Approximate values from a learned model for possibly hypothetical materials (not first-principles results).

Sc3Bi8Sn (space group R3m) by ML-r²SCAN => incompressibility 45.5 GPa